Estimates for ideal, clean interfaces

According to estimated r2SCAN+rVV10, a V3Ge(111)/TmIn3(111) junction has an ideal work of separation of 3.1 J/m².

According to estimated r2SCAN+rVV10, a Cu3Al(021)/Ba2PbO4(001) junction (remark: this method failed a lab check: work of separation) has an ideal work of separation of 1.7 J/m².

According to estimated r2SCAN+rVV10, the Cu3Au(111)/ZrN(110) interface (remark: this method has passed no lab check, and failed one on pairs that react) has an ideal work of separation of 2.8 J/m².

According to estimated r2SCAN+rVV10, a Ba3In2O6(001)/CoCr2O4(100) junction has an ideal work of separation of 1.6 J/m².

At the estimated r2SCAN+rVV10 level, a CuInSe2(101)/NbFeSb(110) junction shows an ideal work of separation of 1.6 J/m².

At the estimated r2SCAN+rVV10 level, P6/mmm TaB2(10-11) on R-3m LiPb(11-20) shows an ideal work of separation of 1.5 J/m².

At the estimated r2SCAN+rVV10 level, a W5Si3(100)/ScNi2(100) junction shows an ideal work of separation of 3.6 J/m².

At the estimated r2SCAN+rVV10 level, the Cu3Au(111)/ZrSi(111) interface (remark: this method has passed no lab check, and failed one on pairs that react) shows an ideal work of separation of 2.7 J/m².

At the estimated r2SCAN+rVV10 level, a Co2FeAl(100)/cubic SrZrO3(100) junction (remark: this method failed a lab check: work of separation) shows an ideal work of separation of 2.8 J/m².

At the estimated r2SCAN+rVV10 level, a LaCu2(0001)/Na2O(111) junction (remark: this method failed a lab check: work of separation) shows an ideal work of separation of 0.8 J/m².

According to estimated r2SCAN+rVV10, a TiRu(110)/WC(10-10) junction has an ideal work of separation of 5.4 J/m².

According to estimated r2SCAN+rVV10, an YGe(001)/PtTe2(0001) junction has an ideal work of separation of 1 J/m².

According to estimated r2SCAN+rVV10, an YB4(001)/cubic C(100) junction (remark: this method failed a lab check: work of separation) has an ideal work of separation of 3.7 J/m².

According to estimated r2SCAN+rVV10, a Fe3Al(100)/CaZrO3(010) junction (remark: this method failed a lab check: work of separation) has an ideal work of separation of 1.8 J/m².

At the estimated r2SCAN+rVV10 level, Pa-3 CuS2(110) on Cmmm Nb5B6(010) shows an ideal work of separation of 4 J/m².

At the estimated r2SCAN+rVV10 level, a Cr3C2(001)/PdSi(011) junction shows an ideal work of separation of 3.4 J/m².